Output of a DFT surrogate for real and hypothetical materials (not first-principles results).

Y on Ca's site in Sr2CaWO6 (P21/c) was studied in ML-hybrid DFT (HSE06) (remark: further charges may be stable), where its transition level above valence band (+1/0) equals 4.12 eV. Ba substituting for K (Ba_K) in K3BS3 (Pnma) was studied in ML-r2SCAN with HSE06 band edges (remark: further charges may be stable), where its transition level above valence band (+1/0) equals 3.08 eV. Th substituting for Sr (Th_Sr) in antiperovskite Sr3GeO (Pnma) was studied in ML-r2SCAN+rVV10 with HSE06 band edges (remark: further charges may be stable), where its transition level above valence band (+1/0) equals 0.67 eV. As substituting for S (As_S) in NaAgZrS3 (P2_1/m) was studied in ML-r2SCAN+rVV10 with HSE06 band edges (remark: further charges may be stable), where its transition level above valence band (+1/0) equals 0.24 eV.